- interface of Ga0.5Al0.5N with In0.125Al0.75Ga0.125N, (0001) orientation, at the in-plane lattice constant of AlN: ML-HSE06 + spin-orbit coupling (remark: this method failed a lab check) valence band offset E_v(first layer) − E_v(second layer) -0.05 eV
- interface of GaAs with In0.5625Al0.4375As0.6875P0.3125, (001) orientation, at the in-plane lattice constant of GaP: ML-HSE06 + spin-orbit coupling (remark: this method failed a lab check) valence band offset E_v(first layer) − E_v(second layer) 0.22 eV
- interface of In0.25Ga0.75As0.3125Sb0.6875 with In0.8125Ga0.1875As0.625P0.375, (110) orientation, at the in-plane lattice constant of InAs0.9375Sb0.0625: ML-HSE06 + spin-orbit coupling (remark: this method failed a lab check) valence band offset E_v(first layer) − E_v(second layer) 0.51 eV
- interface of In0.375Ga0.625As0.75P0.25 with AlSb, (001) orientation, at the in-plane lattice constant of InAs: ML-HSE06 + spin-orbit coupling (remark: this method failed a lab check) valence band offset E_v(first layer) − E_v(second layer) -0.04 eV
- interface of Hg0.4375Cd0.5625S0.375Se0.625 with Al0.1875In0.8125As, (001) orientation, at the in-plane lattice constant of GaAs0.0625Sb0.9375: ML-HSE06 + spin-orbit coupling (remark: this method failed a lab check) valence band offset E_v(first layer) − E_v(second layer) -0.52 eV
- In0.125Al0.875As0.25Sb0.75/Al0.4375Ga0.5625As0.25Sb0.75 on GaSb(001): ML-HSE06 + spin-orbit coupling (remark: this method failed a lab check) valence band offset E_v(first layer) − E_v(second layer) -0.24 eV
- interface of Al0.4375In0.5625As with Ga0.375In0.625As, (110) orientation, at the in-plane lattice constant of GaSb: ML-HSE06 + spin-orbit coupling (remark: this method failed a lab check) valence band offset E_v(first layer) − E_v(second layer) -0.21 eV
- interface of In0.125Al0.875As0.6875Sb0.3125 with In0.125Al0.0625Ga0.8125As0.5Sb0.5, (001) orientation, at the in-plane lattice constant of Hg0.375Zn0.625Se: ML-HSE06 + spin-orbit coupling (remark: this method failed a lab check) valence band offset E_v(first layer) − E_v(second layer) -0.53 eV